1. cubic Fe$_3$Ir in Pm$\bar{3}$n, (211) surface: ML-r²SCAN+rVV10 work function Φ 4.5 eV
2. triclinic Fe$_7$Co$_4$Ga in P$\bar{1}$, (12$\bar{1}$) surface: ML-r²SCAN work function Φ 4.8 eV
3. orthorhombic CePtGe$_2$ in Immm, (010) surface: ML-r²SCAN work function Φ 3.8 eV
4. Zr2ZnN in P63/mmc, (10-16) surface: ML-PBEsol work function Φ 3.5 eV
5. orthorhombic Y$_3$MgN in Imma, (0001) surface: ML-r²SCAN work function Φ 3.7 eV
6. CoNi3Sb4 in Pmma, (001) surface: ML-r²SCAN work function Φ 4.7 eV
7. rhombohedral Zr$_5$Ge$_4$O in R$\bar{3}$m, (0001) surface: ML-r²SCAN work function Φ 3.5 eV
8. monoclinic Sm$_2$RhIn in P2$_1$/m, (10$\bar{1}$) surface: ML-r²SCAN work function Φ 3.1 eV
9. rhombohedral Ti$_2$NiP$_5$ in R3m, (0001) surface: ML-r²SCAN work function Φ 5.1 eV
10. CuSbP2 in I-42d, (001) surface: ML-r²SCAN work function Φ 4.9 eV
11. tetragonal ZrRe$_2$ in I4/mmm, (103) surface: ML-r²SCAN work function Φ 4.5 eV
12. trigonal Mn$_2$Fe$_3$Hf$_4$ in P$\bar{3}$m1, (10$\bar{1}$2) surface: ML-r²SCAN work function Φ 3.8 eV
13. tetragonal Cr$_2$W$_{10}$N$_{13}$ in P4/mbm, (001) surface: ML-r²SCAN work function Φ 4.3 eV
14. orthorhombic TaPt$_2$ in Cmcm, (100) surface: ML-r²SCAN work function Φ 5.1 eV
15. tetragonal Ca$_3$YAg$_4$ in P4/mmm, (312) surface: ML-r²SCAN work function Φ 2.9 eV
16. SrMgAg2Bi2 in P21/m, (111) surface: ML-r²SCAN+rVV10 work function Φ 3.7 eV